Surrogate-model predictions

Q: What does ML-r2SCAN+rVV10 give for P6/mmm VB2(10-12) on P21/m Ir4Si5(001)?
A: The work of separation is 4 J/m².

Q: What does ML-r2SCAN+rVV10 give for the body-centered tetragonal In (001)/trigonal HfSe2 (0001) interface (remark: this method failed a lab check: work of separation)?
A: The work of separation is 0.4 J/m².

Q: What does ML-r2SCAN+rVV10 give for the hexagonal Zn (0001)/MAX-phase Zr2InN (0001) interface?
A: The work of separation is 3.1 J/m².

Q: What does ML-r2SCAN+rVV10 give for the hexagonal MoSe2 (0001)/1:2 ordered perovskite Ba3MgNb2O9 (0001) interface?
A: The work of separation is 0.4 J/m².